* Ba₄Cd₂TeWO₁₂ (P6₃mc): ML-r2SCAN shifted to the HSE06 gap photon energy at which the direct absorption coefficient reaches 10 μm⁻¹ 4.97 eV